cubic BaMoO3(100) deposited on trigonal Pd3P2S8(0001) was studied in ML-r2SCAN+rVV10 with HSE06 band edges (remark: this method failed a lab check), where its hole barrier equals 1.84 eV. Within ML-r2SCAN+rVV10 with HSE06 band edges, hexagonal NbB2(10-11) deposited on B1 LiF(100), fit 2 (remark: this method failed a lab check) is found to have a hole barrier of 6.08 eV. Within ML-r2SCAN+rVV10 with HSE06 band edges, hexagonal Co(10-11) deposited on cubic ZnS(110), fit 3 (remark: this method failed a lab check) is found to have a hole barrier of 2.26 eV. Cmmm BiTi8O7(010) on F-43m BeS(110) was studied in ML-r2SCAN+rVV10 with HSE06 band edges (remark: this method failed a lab check), where its hole barrier equals 2.97 eV.